The (001) surface of Na3FeF6 (P21/c) was studied in ML-r2SCAN+U+rVV10, where its surface energy γ equals 0.6 J/m^2.